These notes report only estimates from a machine-learned model of what the named methods would give, not calculations or measurements. Some random noise has been added.

The short answer is that the estimated r2SCAN relaxed separation energy per unit area for a film of Ca(001) on aluminium diboride-type ScB2(10-11) with 1/2 ML of Cl at the interface (remark: not checked against measurements) is 1.41 J/m².
Note on Bi(0001) bonded to V-ended V2AlC(0001) (211 MAX structure) with H at a dose of 2.6e14 cm^-2 in between (remark: this method has passed no lab check, and failed one on pairs that react): separation energy per unit area (after relaxation, impurity kept on the side that minimizes the energy) with estimated r2SCAN+rVV10 is 1.77 J/m2.
The estimated r2SCAN+rVV10 value of the work of separation after relaxation for a layer of Ni(001) on a substrate of TiO2(110) (rutile structure) with an amount of H equivalent to 0.69 ML sandwiched between them (remark: this method failed a lab check: a work of adhesion's change between two substrates) is about 1.0 J/m².
With estimated r2SCAN+rVV10, the film-substrate work of separation (including relaxation, with the impurity remaining on the surface where it is more stable) for the Tl(0001)/ruthenium diboride-type OsB2(110) interface after the addition of 5.2 atoms of Cl per square nanometre (remark: this method has passed no lab check, and failed one on pairs that react) is 0.59 J/m².
What does estimated r2SCAN give for the work of separation after relaxation of the Bi(0001)/W-ended tungsten carbide-type WC(0001) interface with 13.7 atoms of C per square nanometre (remark: not checked against measurements)? 0.43 J/m2.
As for the CuZn(110)/Zr-ended Zr2SnC(0001) (211 MAX structure) interface after the addition of N impurities at 8.2e14 cm⁻² (remark: not checked against measurements), the relaxed separation energy per unit area with estimated r2SCAN comes out at 1.66 J/m2.
In the estimated r2SCAN description of a film of V(110) on PbF2(111) (fluorite structure) with a sheet density of 5.5e14 S atoms per cm² at the interface (remark: not checked against measurements), the relaxed interfacial work of separation is about 0.7 J/m².
For a system consisting of Ir(111) on Ti-ended Ti2AlN(0001) (211 MAX structure) with 13.1 atoms of O per square nanometre between them (remark: not checked against measurements), the estimated r2SCAN work of separation after relaxation is 0.2 J/m2.
